Estimates, from a fitted model

For each compound: ML-estimated c-axis length [Å]; ML-estimated rigidity [GPa]; ML-estimated melting point T_m [K]; ML-estimated heat of formation [eV/atom]; ML-estimated bulk modulus [gigapascals]
tetragonal Rh2SrF8 (I422, No. 97): 9.54 20.1 976 -2.45 48
tetragonal TbGe2Pd2 (I4/mmm, No. 139): 9.99 40.4 1659 -0.83 120
tetragonal FeAl4Gd2Si2 (I4/mmm, No. 139): 17.35 58 1544 -0.59 90
tetragonal CuYSb2 (P4/nmm, No. 129): 9.10 26.8 1389 -0.71 75
R-3m SrScAlO4: 18.01 84 2036 -3.60 140
P63/m AgCl20Mg3Zr3: 13.93 10.0 746 -1.97 18
P-3m1 LaP2AgCd: 7.56 35.5 1345 -0.78 68
tetragonal Mg2Rh2Eu (I4/mmm, No. 139): 7.86 29.7 1229 -0.45 66